ML-r2SCAN+rVV10 gives C11H13CrNO5S (P-1, #2) an effective mass of holes of 21.9 m_e.